| formula | space group | case | theory | remark | transition level ε(−1/0) measured from the VBM [eV] |
|---|---|---|---|---|---|
| ordered AlAs0.5P0.5 | P-4m2 | substitutional Bi impurity at the P site | ML-DD-RSH-CAM | further charges may be stable | 2.10 |
| ZnIn2SnP4 | I-42m | substitutional Ag impurity at the In site | ML-r²SCAN with HSE06 band edges | further charges may be stable | 0.31 |